a-SiO2/a-HfO2 interface with Mo–Zr oxide interlayer (cation ratio 75:25) by ML-r2SCAN (remark: a learned potential made the glass; this method failed a lab check; the HfO2 is largely crystalline) => threshold shift -0.21 V
amorphous SiO2/HfO2 with an oxide layer of 75% Cs and 25% Te by ML-r2SCAN (remark: a learned potential made the glass; this method failed a lab check; the HfO2 is largely crystalline) => threshold shift -1.83 V
amorphous SiO2/HfO2 with an oxide layer of 75% W and 25% Zr by ML-r2SCAN (remark: a learned potential made the glass; this method failed a lab check; the HfO2 is largely crystalline) => threshold shift -0.18 V
a-SiO2/a-HfO2 interface with Li–Te oxide interlayer (cation ratio 75:25) by ML-r2SCAN (remark: a learned potential made the glass; this method failed a lab check; the HfO2 is largely crystalline) => threshold shift -0.94 V